# Machine-learning estimates for materials that may not exist (not calculations)

Li$_{2}$InAlS$_{4}$ (I$\bar{4}$2m, #121), Li on the In site (Li$_{\mathrm{In}}$)
functional: ML-r²SCAN with HSE06 band edges
remark: further charges may be stable
transition level above valence band (0/-1): 1.26 eV

SrGe$_{4}$S$_{2}$O$_{16}$ (Pmn2$_{1}$, #31)
functional: ML-HSE06
electronic permittivity: 2.78

interface between Cr (110) and Y$_{2}$SiO$_{5}$ (001)
functional: ML-r²SCAN+rVV10 with HSE06 band edges
electron barrier: 2.65 eV

Mg$_{3}$La on GaN (10$\bar{1}$0)
functional: ML-r²SCAN with HSE06 band edges
remark: this method failed a lab check
electron barrier: 0.85 eV